These calculated values have been blurred a little, so none is exact.

The entry for the C_S-Re_W complex in tungstenite (tungsten disulfide) (#194) (remark: the donor level of Re_W is probably too deep) records the approximate HSE06 binding energy (positive if they attract) (between neutral defects) as 1.58 eV.
Going by approximate HSE06, the binding energy (positive if they attract) (between neutral defects) for the Ge_Ga-P_N complex in gallium nitride should be about 0.40 eV.
For reference, the approximate HSE06 binding energy (positive if they attract) (between neutral defects) for the Cu_Zn-F_O complex in zinc oxide is 0.72 eV.
Approximate HSE06 predicts the binding energy (positive if they attract) (between neutral defects) for the Zn_Ga-Zn_Ga complex in CuAu-type In₀.₅Ga₀.₅As (ordered alloy structure) to be -0.31 eV.
With approximate HSE06, the binding energy (positive if they attract) (between neutral defects) for Ga on Zr's site next to Hf on Zr's site in monoclinic ZrO2 (P21/c) is about -1.06 eV.
Approximate HSE06 puts the binding energy (positive if they attract) (between neutral defects) for the Y_Sn-Hᵢ complex in tetragonal tin monoxide at about 1.9 eV.
The entry for the Al_Hf-W_Hf complex in ordered Hf₀.₅Zr₀.₅O₂ (#7, ordered alloy structure) records the approximate HSE06 binding energy (positive if they attract) (between neutral defects) as about 2.6 eV.
